BaCaMg4Al2 (space group No. 13) by ML-DFT (r2SCAN) => plasma energy 3.1 eV
Mg7Mn2Cu3Rh8 (space group No. 139) by ML-DFT (r2SCAN) => plasma energy 3.9 eV
La3AlNiAg9Au5 (space group P21/c) by ML-DFT (r2SCAN) => plasma energy 3.4 eV
PdZr2Te4 (space group No. 12) by ML-r²SCAN+rVV10 => plasma energy 2.1 eV
CdIn (space group P4/nmm) by ML-DFT (r2SCAN) => plasma energy 8.7 eV
LiTiVOs3Se10 (space group No. 8) by ML-DFT (r2SCAN) => plasma energy 1.0 eV
MnPtZn2 (space group Fm-3m) by ML-DFT (r2SCAN) => plasma energy 6.7 eV
HfAs (space group No. 189) by ML-DFT (r2SCAN) => plasma energy 2.9 eV
U4Ni2AsP (space group Pm) by ML-DFT (r2SCAN) => plasma energy 1.4 eV
In5Ge2As2 (space group No. 64) by ML-DFT (r2SCAN) => plasma energy 3.4 eV
Fe4IrY (space group No. 123) by ML-DFT (r2SCAN) => plasma energy 3.9 eV
BaPdYAl (space group No. 160) by ML-DFT (r2SCAN) => plasma energy 2.9 eV
Li3BC2 (space group No. 164) by ML-DFT (r2SCAN) => plasma energy 4.7 eV
LaNiAuGe2 (space group No. 129) by ML-DFT (r2SCAN) => plasma energy 4.6 eV
Na3V3Mo9Se9S (space group No. 8) by ML-DFT (r2SCAN) => plasma energy 1.0 eV
PdNTe6 (space group No. 148) by ML-r²SCAN+rVV10 => plasma energy 4.5 eV
Ca6GaSb2 (space group No. 189) by ML-r²SCAN+rVV10 => plasma energy 1.2 eV
ScMo6S8 (space group No. 148) by ML-DFT (r2SCAN) => intraband plasma energy at the r2SCAN level 1.5 eV
SrY6Te8 (space group No. 225) by ML-r²SCAN+rVV10 => plasma energy 3.9 eV
MnCoRhGa (space group F-43m) by ML-DFT (r2SCAN) => plasma energy 3.7 eV
Y2V2GeSi (space group P4mm) by ML-DFT (r2SCAN) => plasma energy 2.6 eV
BaNbAu2Ga2 (space group No. 164) by ML-DFT (r2SCAN) => plasma energy 3.4 eV
In4Sn3 (space group No. 166) by ML-DFT (r2SCAN) => plasma energy 8.3 eV
CaMg2Ir (space group No. 62) by ML-DFT (r2SCAN) => plasma energy 3.4 eV
Ba6IrN (space group No. 12) by ML-r²SCAN+rVV10 => plasma energy 1.7 eV
molybdenum phosphide (space group No. 122) by ML-DFT (r2SCAN) => plasma energy 3.4 eV
MgTaIn9Si2 (space group Fmm2) by ML-DFT (r2SCAN) => plasma energy 4.3 eV
CrZn8Ga (space group P-6m2) by ML-DFT (r2SCAN) => plasma energy 5.1 eV
Zn2Ni12P7 (space group No. 174) by ML-DFT (r2SCAN) => plasma energy 2.6 eV
Al10NiRh (space group No. 166) by ML-DFT (r2SCAN) => plasma energy 5.0 eV
Gd2Dy3Mg6Cd4Co3 (space group No. 166) by ML-DFT (r2SCAN) => plasma energy 2.5 eV
Zr3TiZn16NiPt3 (space group No. 156) by ML-DFT (r2SCAN) => plasma energy 2.4 eV